These calculated values have been blurred a little, so none is exact

approximate HSE run on wurtzite GaN [P63mc], B on Ga's site next to Sc on Ga's site finished: (+1/0) thermodynamic transition level above the valence band edge = 0.25 eV
approximate HSE run on 4H-carborundum, complex of the carbon self-interstitial and oxygen at an interstitial site finished: acceptor ionization energy (0/−1) = 2.19 eV
approximate HSE run on gallium monoarsenide (GaAs), complex of gallium-site beryllium and a gallium vacancy defect (remark: Be_Ga–v_Ga can rearrange into a lower defect) finished: (−1/−2) thermodynamic transition level above the valence band edge = 0.42 eV
approximate HSE run on zircon-type hafnium(IV) silicate, complex of silicon-site boron and silicon-site boron (remark: the host may rearrange around B_Si–B_Si(+1); a lower state of B_Si–B_Si(+1) may be missing) finished: (+1/−2) thermodynamic transition level above the valence band edge = 1.44 eV